Estimated by a model fitted to DFT

Crystal, Theory, Remark, Ideal work of separation [J/m²]
Pnma PtSi(101) on Fm-3m Ir(100), ML-estimated r²SCAN+rVV10, -, 4.3
TaP(101)/AuZn(100) stack, ML-estimated r²SCAN+rVV10, -, 2.6
ThRh3(111)/ScSb(100) stack, ML-estimated r²SCAN+rVV10, -, 2.3
Fd-3m Y2Ti2O7(100) on Fm-3m RbBr(100), ML-estimated r²SCAN+rVV10, -, 0.6
P3112 V6C5(0001) on P4/mbm Ta3B2(110), ML-estimated r²SCAN+rVV10, -, 5.8
Ni3C(01-12)/RuGe(110) stack, ML-estimated r²SCAN+rVV10, this method failed a lab check: work of separation, 3.5
cubic CdS(100)/BaCu2O2(001) stack, ML-estimated r²SCAN+rVV10, -, 1.5